## Nb6Te (space group P42/mnm), (101) surface
ML-r2SCAN meta-GGA results
specific surface energy: 1.78 J m⁻²

## InSiSe₃ (space group No. 12), V_Se, in the growth that favours it most
ML-r²SCAN+rVV10 with HSE06 band edges results
remark: further charges may be stable
formation energy with the Fermi level at midgap: 1.18 eV